Machine-learning estimates, not calculations

Formula & Theory & Remark & Work of separation W$_{sep}$ [J/m^2] \\
\hline
Zn(0001) in contact with SrSnO$_{3}$(001) (orthorhombic perovskite type) & estimated r2SCAN+rVV10 & this method failed a lab check: a work of adhesion's change between two substrates & 1.21 \\
film of VH$_{2}$(111) on Ta$_{5}$Ge$_{3}$(110) & estimated r2SCAN+rVV10 & - & 3.41 \\
P-6m2 TaN(10-10) on Fm-3m SnF3(100) & estimated r2SCAN+rVV10 & this method failed a lab check: work of separation & 0.82 \\
film of CuTe(001) on Hf$_{3}$AlN(001) & estimated r2SCAN+rVV10 & - & 1.69 \\
film of ScGe$_{2}$(021) on CsCl(110) & estimated r2SCAN+rVV10 & this method failed a lab check: work of separation & 0.37 \\
film of NbSi$_{2}$(0001) on FeRh(110) & estimated r2SCAN+rVV10 & - & 4.1 \\
film of Pd$_{2}$Ge(11-21) on AlSb(110) & estimated r2SCAN+rVV10 & this method failed a lab check: work of separation & 1.4 \\
film of ScF$_{3}$(110) on KYS$_{2}$(10-14) & estimated r2SCAN+rVV10 & - & 0.58 \\
film of PrHg(110) on NdGaO$_{3}$(110) & estimated r2SCAN+rVV10 & this method failed a lab check: work of separation & 1.76 \\
Pm-3m TaIr3(111) on Pm-3m CsPbF3(110) & estimated r2SCAN+rVV10 & this method failed a lab check: work of separation & 1.15 \\
Fe(110) in contact with Na$_{2}$O(110) (antifluorite type) & estimated r2SCAN+rVV10 & this method failed a lab check: a work of adhesion's change between two substrates & 1.43 \\
Fm-3m LaSb(100) on Fm-3m LaTe(100) & estimated r2SCAN+rVV10 & - & 1.4 \\